## amorphous Ti₀.₅₆Nb₀.₂₂Si₀.₂₂O₂.₁₁
ML-r2SCAN+rVV10 results
remark: a learned potential made the glass
mass density (ρ): 3.64 g/cm^3

## amorphous As₆₃Ga₃₇
ML-r2SCAN+rVV10 results
remark: a learned potential made the glass
mass density (ρ): 5.16 g/cm^3

## amorphous N₄₄Zr₅₆
ML-r2SCAN results
remark: a learned potential made the glass
mass density (ρ): 6.37 g/cm^3

## amorphous Si62Y20Se18 oxide
ML-r2SCAN+rVV10 results
remark: a learned potential made the glass
mass density (ρ): 3.22 g/cm^3

## amorphous Se₂₂Te₅₉Zr₁₉
ML-r2SCAN+rVV10 results
remark: a learned potential made the glass
mass density (ρ): 5.35 g/cm^3

## amorphous In47Ga47W6 oxide
ML-r2SCAN+rVV10 results
remark: a learned potential made the glass
mass density (ρ): 6.23 g/cm^3

## amorphous W56Zr44
ML-r2SCAN results
remark: a learned potential made the glass
mass density (ρ): 12.42 g/cm^3

## amorphous C59La25In16 oxide
ML-r2SCAN+rVV10 results
remark: a learned potential made the glass
mass density (ρ): 4.78 g/cm^3

## amorphous Ge₁₆S₇₇Se₇
ML-r2SCAN+rVV10 results
remark: a learned potential made the glass
mass density (ρ): 2.49 g/cm^3

## amorphous Ge₂₇S₁₆Sb₅₇
ML-r2SCAN+rVV10 results
remark: a learned potential made the glass
mass density (ρ): 5.46 g/cm^3

## amorphous Si79Sr11P10
ML-r2SCAN results
remark: a learned potential made the glass
mass density (ρ): 3.40 g/cm^3

## amorphous Si55Ca45 oxide
ML-r2SCAN+rVV10 results
remark: a learned potential made the glass
mass density (ρ): 2.75 g/cm^3

## amorphous Zn66Sn18Se8Al8 oxide
ML-r2SCAN+rVV10 results
remark: a learned potential made the glass
mass density (ρ): 5.57 g/cm^3

## amorphous Te₀.₄₉Si₀.₃₁Al₀.₂O₁.₉
ML-r2SCAN+rVV10 results
remark: a learned potential made the glass
mass density (ρ): 4.14 g/cm^3

## amorphous Ta₀.₆₉Hf₀.₃₁O₂.₃₄₅
ML-r2SCAN+rVV10 results
remark: a learned potential made the glass
mass density (ρ): 8.10 g/cm^3

## B₁₅Fe₇₅Nb₁₀ glass
ML-r2SCAN results
remark: a learned potential made the glass
mass density (ρ): 7.60 g/cm^3

## amorphous As₁₄Ga₃₃Ge₁₅Se₃₈
ML-r2SCAN+rVV10 results
remark: a learned potential made the glass
mass density (ρ): 4.95 g/cm^3

## amorphous La19Ag68Se7Te6
ML-r2SCAN+rVV10 results
remark: a learned potential made the glass
mass density (ρ): 8.13 g/cm^3

## amorphous Na88Ge12 oxide
ML-r2SCAN+rVV10 results
remark: a learned potential made the glass
mass density (ρ): 3.20 g/cm^3

## amorphous In₀.₅₇Sn₀.₂₂Ga₀.₁₄Ba₀.₀₇O₁.₅₇₅
ML-r2SCAN+rVV10 results
remark: a learned potential made the glass
mass density (ρ): 6.49 g/cm^3

## amorphous B₄₇Fe₄₇Si₆
ML-r2SCAN results
remark: a learned potential made the glass
mass density (ρ): 6.38 g/cm^3

## Ca₆₇La₁₆Zr₁₇ glass
ML-r2SCAN results
remark: a learned potential made the glass
mass density (ρ): 2.66 g/cm^3

## amorphous La51S43Ti6 oxynitride with 20% N
ML-r2SCAN+rVV10 results
remark: a learned potential made the glass
mass density (ρ): 5.03 g/cm^3

## amorphous Nb33Ge32P23Co12 oxide
ML-r2SCAN+rVV10 results
remark: a learned potential made the glass
mass density (ρ): 3.71 g/cm^3

## amorphous Nb₀.₇Bi₀.₃O₂.₂
ML-r2SCAN+rVV10 results
remark: a learned potential made the glass
mass density (ρ): 5.61 g/cm^3

## amorphous Ti27Sn51Se22
ML-r2SCAN+rVV10 results
remark: a learned potential made the glass
mass density (ρ): 5.80 g/cm^3

## amorphous As₅₁Ge₁₃Se₃₆
ML-r2SCAN+rVV10 results
remark: a learned potential made the glass
mass density (ρ): 4.53 g/cm^3

## amorphous Zn₀.₅₉Hf₀.₂₃In₀.₁Sn₀.₀₈O₁.₃₆
ML-r2SCAN+rVV10 results
remark: a learned potential made the glass
mass density (ρ): 6.96 g/cm^3

## amorphous Sn57W20Si17Ge6 oxide
ML-r2SCAN+rVV10 results
remark: a learned potential made the glass
mass density (ρ): 5.61 g/cm^3

## amorphous Ti₀.₆₂Nb₀.₃La₀.₀₈O₂.₁₁
ML-r2SCAN+rVV10 results
remark: a learned potential made the glass
mass density (ρ): 4.41 g/cm^3

## amorphous Pb₂₁Se₃₆Te₄₃
ML-r2SCAN+rVV10 results
remark: a learned potential made the glass
mass density (ρ): 6.02 g/cm^3

## amorphous B₆₁Fe₃₉
ML-r2SCAN results
remark: a learned potential made the glass
mass density (ρ): 6.19 g/cm^3